Estimates from a network trained on simulations for possibly hypothetical materials (not calculations):

Calculations on CdMgAsI (Pna2_1) with ML-r2SCANh yield an estimated band gap of 2.43 eV. Calculations on the graphite/1L-GaSe contact with ML-r2SCAN+rVV10 yield a work of separation without relaxation of 0.28 J/m2. Calculations on the (11-26) surface of Mg2IrPt3 (R-3m) with ML-r2SCAN yield a γ_surf of 1.64 J/m2. Calculations on HgGa2O4 (Pnma) with ML-HSE06 yield an optical dielectric constant of 4.73. Calculations on La4AlN2S (P-3) with ML-r2SCAN yield a Drude plasma energy ħΩ_p of 2.17 eV. Calculations on a (1 0 0)-oriented surface of Ca3NbO6 (P2_1/c) with ML-r2SCAN yield an electron work function of 5.54 eV. Calculations on amorphous Se73Ta27 oxide with ML-r2SCAN (remark: a learned potential made the glass) yield an energy of formation of -1.89 eV atom⁻¹. With ML-r2SCAN, we obtain for Si(111) contacted by Mo3Ga, with segregated La an interfacial energy of 0.62 J/m2. With ML-r2SCAN, we obtain for a neutral N vacancy defect (VN) in Al7MoN8 (P-43m) (μ_N at the N-rich limit) a defect formation enthalpy ΔHf of 3.77 eV. Calculations on Cd2SeTe(110) contacted by Ti5Si3 with ML-r2SCAN yield an interfacial energy of 0.66 J/m2. Calculations on CsTlCaO3 (C2/c) with ML-r2SCAN yield a hole eff. mass of 3.3 mₑ. Calculations on Im-3m Na(110) on P-3m1 SrMg2As2(0001) with ML-r2SCAN+rVV10 (remark: this method failed a lab check) yield an ideal work of separation of 0.55 J/m2.